Estimated by a model fitted to DFT

ML-predicted HSE06 run on diamond-cubic Ge (Fd-3m), Te-on-Ge substitution as a nearest neighbour of interstitial Li finished: neutral-state association energy = 0.06 eV
estimated HSE06 run on monoclinic HfO2, complex of the N_i defect and a single Cr interstitial at nearest-neighbour separation (remark: shallow levels aren't counted) finished: CBM-referenced depth of ε(+3/+2) = 3.89 eV